LaMgPt [P-62m]
functional: ML-r²SCAN
mean interband ε2 from 800 to 2500 nm: 37.4

Y2Ge3N4 [P-4m2]
functional: ML-GGA-PBEsol
Young's modulus: 157 GPa